At the ML-DFT-r2SCAN level, cubic In12IrY4 (Im-3m) shows a reflectivity for light of wavelength 633 nm of 61.2 %.

According to ML-r2SCAN+rVV10, hexagonal Bi2Sn6Be (P-62m) has a reflectivity for light of wavelength 633 nm of 75.6 %.

According to ML-DFT-r2SCAN, tetragonal ZnCrZr2 (P4/mmm) has a reflectivity for light of wavelength 633 nm of 52.1 %.

At the ML-DFT-r2SCAN level, tetragonal CoCaSb2 (P4/nmm) shows a reflectivity for light of wavelength 633 nm of 53.1 %.

At the ML-DFT-r2SCAN level, tetragonal Rh2ScY (P4/mmm) shows a reflectivity for light of wavelength 633 nm of 55.5 %.

At the ML-DFT-r2SCAN level, tetragonal Mn4Ca2GeP3 (P-4m2) shows a reflectivity for light of wavelength 633 nm of 41.8 %.

At the ML-DFT-r2SCAN level, Sc2GeSe (Cmcm) shows a reflectivity for light of wavelength 633 nm of 38.8 %.

At the ML-DFT-r2SCAN level, cubic GaTi3La (Pa-3) shows a reflectivity for light of wavelength 633 nm of 59.3 %.